Approximate values from a learned model for known or invented materials (not simulated directly).

Ra2Cu(PO4)2 in C2/m | ML-r2SCAN meta-GGA | electron effective mass: 13.8 m_e
monoclinic Pb3O6Te in P21/m | ML-r²SCAN+rVV10 | electron effective mass: 1.02 m_e